Machine-learning estimates for real and hypothetical materials (not first-principles results):

Formula, Symmetry, Case, Theory, Remark, Result
Mn2FeAl3, P4/mmm, "Fe–Mn exchange defect, charge: 0", ML-r2SCAN, -, total energy change on exchanging the positions of two nearby atoms 0.27 eV
PoTeSe, P-3m1, -, ML-HSE06, -, electronic contribution to the dielectric constant 24.3
Na3BP2, P21/c, boron-site iron, ML-r2SCAN with HSE06 band edges, further charges may be stable, charge-state transition level (0/+1) referenced to the VBM 0.37 eV
CoFeS3, Cmc21, (100) slab, ML-r2SCAN+rVV10, -, surface energy γ 1.00 J/m²
Re3Hf–amorphous SiO2 interface, -, -, ML-r2SCAN, a learned potential made the glass, rigid work of separation 2.36 J/m²
a-Bi0.51Ba0.49Ox, -, -, ML-r2SCAN+rVV10, a learned potential made the glass, modulus of elasticity in tension 33.7 GPa
amorphous In2Hf2O7 on a Si substrate, -, -, ML-r2SCAN with hybrid band edges, a learned potential made the glass; this method failed a lab check, conduction band offset of In2Hf2O7 with respect to Si -0.13 eV
ZrMoSi2Sb2, Pmma, (001) slab, ML-r2SCAN, -, vacuum work function 4.89 eV
CaY6Os2Pd5O21, P6222, -, ML-r2SCAN, -, shear elastic modulus 59 GPa
Ba3Mg2CdSn3S12, P4/nmm, "S–Sn exchange defect, charge: 0", ML-r2SCAN+rVV10, -, total energy change on exchanging the positions of two nearby atoms 3.75 eV
Li2NdCuOSeS, P4/nmm, at 300 K, ML-r2SCAN, -, κL (isotopically pure) 2.17 W/mK
KI (100) (Fm-3m) on Lu2Si2O7 (010) (C2/m), -, -, ML-r2SCAN+rVV10, this method failed a lab check, work of separation W_sep 0.77 J/m²
Li5GeP3, Pnma, "(101) slab, from the bulk band edges", ML-r2SCAN+rVV10, -, ionization potential (IP) 3.62 eV
Ba4P2O, I4/mmm, "P–Ba exchange defect, charge: 0", ML-r2SCAN+rVV10, -, total energy change on exchanging the positions of two nearby atoms 5.30 eV
Rb2NaP, P63/mmc, (10-13) surface, ML-r2SCAN+rVV10, -, ionization potential (IP) 1.82 eV
Zr4PaN7, C2/m, -, ML-r2SCAN, -, high-frequency dielectric constant ε∞ (r2SCAN) 10.1